Properties predicted by machine learning for known or invented materials

YH2 on AlGaSb2(001)
functional: ML-r2SCAN with HSE06 band edges
remark: this method failed a lab check
electron barrier: 0.23 eV

orthorhombic Ca3SiO(110) with a fcc Rh(111) overlayer
functional: ML-r2SCAN+rVV10 with HSE06 band edges
remark: this method failed a lab check
electron barrier: 0.85 eV

Gd in contact with AlGaN2(000-1)
functional: ML-r2SCAN with HSE06 band edges
remark: this method failed a lab check; 4f levels left out
electron barrier: 1.56 eV

Fe1 O8 Pa1 Si2(100) surface (I-4m2, no. 119)
functional: ML-r2SCAN+U+rVV10
surface energy: 0.96 J/m²

Re1 Ta5 (C2/m, no. 12)
functional: ML-r2SCAN, quasi-harmonic to first order
mean linear thermal expansion at 300 K by r2SCAN: 5.7 10⁻⁶/K

Al1 In1 Se3 (C2, no. 5), V_Al
functional: ML-r2SCAN+rVV10 with HSE06 band edges
remark: further charges may be stable
transition level above valence band (0/-1): 0.81 eV

Hf3 O8 Pt1 (P2/m, no. 10)
functional: ML-r²SCAN
shear modulus: 95 GPa

GaAsP (P content 50%)–Al0.375Ga0.625As0.25P0.75 heterointerface (substrate: GaAs(110))
functional: ML-HSE06+SOC
remark: this method failed a lab check
electron barrier from the first layer into the second: -0.01 eV

SiO2/HfO2 (amorphous, oxide dipole layer with Nb/Na = 50/50)
functional: ML-r²SCAN
remark: a learned potential made the glass; this method failed a lab check; the HfO2 is largely crystalline
threshold shift: -1.022 V

B2 Ba1 Se6 (Cmce, no. 64), S_i, at the chemical potential limit most favorable to the defect
functional: ML-r2SCAN with HSE06 band edges
remark: further charges may be stable
formation energy with Fermi level in mid gap: 0.98 eV

ZrGa2 in contact with ZnSe(110)
functional: ML-r²SCAN
interface energy: 0.55 J/m²

half-Heusler VFeSb(110) deposited on antifluorite K2S(111)
functional: ML-r2SCAN+rVV10 with HSE06 band edges
valence offset (film less substrate): 1.60 eV

amorphous Al91Ba9 oxide
functional: ML-r2SCAN with HSE06's shift
remark: a learned potential made the glass; this method failed a lab check
predicted Tauc gap: 5.65 eV

Ag2SnOSe2 (Cmc21), (100) surface, from the bulk band edges
functional: ML-r2SCAN+rVV10
ionization potential: 5.48 eV

As4 Be2 Ca1 Mg2 Sr1(011) surface (P2_1/c, no. 14)
functional: ML-r2SCAN+rVV10
surface energy: 0.77 J/m²

Cu3 Hf5 Sb6 Th3 Tl1 (P4/mmm, no. 123)
functional: ML-r²SCAN
plasma frequency: 3.37 eV

La4 Mo3 O12 (P-1, no. 2)
functional: ML-HSE06
predicted band gap: 1.39 eV

F-43m YNiBi(110) on Fd-3m Ge(110)
functional: ML-r2SCAN+rVV10 with HSE06 band edges
valence offset (film less substrate): -0.01 eV

amorphous silicon tantalum yttrium oxynitride (Si0.51Ta0.32Y0.17O1.125N0.633)
functional: an ML model of a learned potential
density: 5.09 g/cm³

SbV electrode on a-ZrO2
functional: ML-r²SCAN
remark: a learned potential made the glass; this method failed a lab check
effective work function: 4.37 eV

amorphous Ge39Sb28Te13Se20
functional: ML-r2SCAN+rVV10
remark: a learned potential made the glass
Young's modulus: 34.1 GPa

O19 Ru4 Sr7 (C2/m, no. 12)
functional: ML-PBEsol
shear modulus: 50 GPa

a-Si0.9Lu0.1O1.95 on GaN
functional: ML-r2SCAN with hybrid band edges
remark: a learned potential made the glass; this method failed a lab check
electron barrier: 3.77 eV

Hf1 O8 Si3 (P1, no. 1), Nb_Si, at the chemical potential limit most favorable to the defect
functional: ML-r2SCAN with HSE06 band edges
remark: further charges may be stable
formation energy with Fermi level in mid gap: 1.58 eV

Ba3 La2 Lu2 O9 (C2/c, no. 15)
functional: ML-r²SCAN
hole mass: 2.94 m_e

Er2 Ge1 S4(012) surface (Pnma, no. 62), from the bulk band edges
functional: ML-r2SCAN+rVV10
remark: 4f levels left out
ionization potential: 5.88 eV

Pt5As4 (P21/c)
functional: ML-r²SCAN
remark: without LO-TO splitting
top optical phonon: 269 cm⁻¹

Cs3 F6 K1 (C2/c, no. 15)
functional: ML-r2SCAN and HSE06
static permittivity: 8.5

Ba3 Ir1 La1 O9 Ru1 (P6_3mc, no. 186)
functional: ML-HSE06
predicted band gap: 1.33 eV

I2 O6 Zn1(110) surface (Pa-3, no. 205), from the bulk band edges
functional: ML-HSE06
ionization potential: 8.61 eV

BiGa3O6 (P21/c), at 300 K
functional: ML-r2SCAN+rVV10
isotopically pure lattice thermal conductivity: 2.44 W/(m K)

amorphous Ge20Se59S21
functional: ML-HSE06
remark: a learned potential made the glass
predicted gap without tail states: 2.56 eV